# Estimates from a network trained on simulations for possibly hypothetical materials (not calculations)

At the ML-r2SCAN level, Mg$_5$O$_{14}$Se$_3$ (P-4m2, No. 115) shows a transverse sound speed of 3.69 km/s.
At the ML-r2SCAN level, CoTi$_2$V (P4/mmm, No. 123) shows a Young's modulus of 165 GPa.
According to ML-r2SCAN+rVV10, ordered Sr$_{0.5}$Ca$_{0.5}$S (P6$_3$/mmc, No. 194) has a Debye temperature of 381 K.
At the ML-r2SCAN shifted to the HSE06 gap level, Ga$_3$GdO$_6$ (Cmce, No. 64) shows a predicted onset above band gap of 0.205 eV.